Estimated by a model fitted to DFT

When Ag on Si's site next to I on O's site in α-quartz SiO2 (P3221) is calculated with ML-HSE, the Eb (energy released on pairing) for Ag(Si)⁰ + I(O)¹⁺ → (Ag(Si)-I(O))¹⁺ is 4.37 eV.